crystal; symmetry; system; theory; work function [eV]
trigonal Sr6PtZn; P-31c, trigonal; (0001) surface plane; ML-DFT (r2SCAN); 2.7
hexagonal K2Sc6Te9; P-62m, hexagonal; (0001) surface plane; ML-r²SCAN+rVV10; 1.3
triclinic V13Re2; P-1, triclinic; (01-1) surface plane; ML-DFT (r2SCAN); 4.3
hexagonal SrBeSi; P63/mmc, hexagonal; (10-11) surface plane; ML-r²SCAN+rVV10; 2.8
SrCu2P2; P-3m1; (0001) surface; ML-DFT (r2SCAN); 5.0
hexagonal CaY4TiNi3Sn9; P-62m, hexagonal; (0001) surface plane; ML-DFT (r2SCAN); 4.2
hexagonal Ni4SeS3; P63mc, hexagonal; (11-20) surface plane; ML-r²SCAN+rVV10; 5.4
La2Al2V2TcW3; Fm-3m; (210) surface; ML-DFT (r2SCAN); 3.3